Estimates for ideal, clean interfaces

When Pm-3m BaNbO3(100) on Pm-3m SrMg(100) is calculated with surrogate r2SCAN+rVV10, the interfacial work of separation is 2.3 J/m².

When Pm-3m ScRh3(100) on Pnma CsPbBr3(010) is calculated with surrogate r2SCAN+rVV10 (remark: this method failed a lab check: work of separation), the interfacial work of separation is 1.4 J/m².

We ran surrogate r2SCAN+rVV10 on trigonal MgBr₂ (0001) covered by tetragonal CoPt (101) (remark: this method failed a lab check: work of separation) and found that its interfacial work of separation is 0.2 J/m².

When orthorhombic PtSi (100) covered by monoclinic MoTe₂ (001) is calculated with surrogate r2SCAN+rVV10, the interfacial work of separation is 0.8 J/m².

When I4/mmm In(101) on P3121 GaAsO4(0001) is calculated with surrogate r2SCAN+rVV10 (remark: this method failed a lab check: work of separation), the interfacial work of separation is 1.2 J/m².

We ran surrogate r2SCAN+rVV10 on cubic GaAs (111)B covered by cubic Mg₂Sn (111) and found that its interfacial work of separation is 1.4 J/m².

We ran surrogate r2SCAN+rVV10 on Pm-3m TiRe(110) on I4/mmm Ba2ZrO4(001) (remark: this method failed a lab check: work of separation) and found that its interfacial work of separation is 1.1 J/m².

When P63/mmc La(0001) on I-42d CuInTe2(103) is calculated with surrogate r2SCAN+rVV10 (remark: this method failed a lab check: work of separation), the interfacial work of separation is 2.1 J/m².

We ran surrogate r2SCAN+rVV10 on tetragonal CuAlSe₂ (110) covered by cubic NaCl (110) and found that its interfacial work of separation is 0.7 J/m².

When tetragonal ZnSb₂O₆ (101) covered by hexagonal Na₃Sb (101̄0) is calculated with surrogate r2SCAN+rVV10, the interfacial work of separation is 1.3 J/m².

When Fd-3m TiW(110) [bcc (110)] on P3221 CaIr2P2(10-10) is calculated with surrogate r2SCAN+rVV10 (remark: this method failed a lab check: work of separation), the interfacial work of separation is 3.1 J/m².

We ran surrogate r2SCAN+rVV10 on cubic NiSi₂ (110) covered by cubic Pd₃Sn (110) and found that its interfacial work of separation is 3.4 J/m².